Values estimated by a neural network for known or invented materials.

At the ML-HSE06 level, the magnesium tin phosphide Mg20SnP12 (Im-3) shows a formation energy of -0.65 eV per atom.

At the ML-r²SCAN+rVV10 level, Al0.38La0.24Si0.2Y0.18O1.6 glass (remark: a learned potential made the glass) shows a formation energy of -3.46 eV/atom.

At the ML-r²SCAN with HSE06's shift level, P0.51Se0.49 glass (remark: a learned potential made the glass; this method failed a lab check) shows an estimated Tauc gap of 1.78 eV.

At the ML-r2SCAN level, CaNi3Al2 intermetallic (P6/mmm) shows a bulk modulus of 116 GPa.

According to ML-r2SCAN, the (001) surface plane of Fe14Cu7Pd2Pt4 intermetallic (P21/m) has a work function of 4.64 eV.

According to ML-r²SCAN with HSE06 band edges, Cl on O's site in Sr2BiScO6 (P21/c) (remark: further charges may be stable) has a transition level above valence band (0/-1) of 3.02 eV.

According to ML-r²SCAN+rVV10 with HSE06 band edges, ML MoSSe (Se side down)/Hf (10-10) (remark: this method failed a lab check) has an electron barrier of 0.87 eV.

At the ML-r²SCAN+rVV10 level, the barium sodium lead oxide Ba28Na14PbO36 (Pbcm) shows a hole mass of 4.4 m_e.